Rough figures, taken from calculations and perturbed at random

Q: What does approximate DFT-HSE06 give for a C substitutional on O complexed with a H interstitial in baddeleyite-type HfO₂?
A: The Eb for n-type limit, EF = Ec (> 0 is attractive) is -0.23 eV.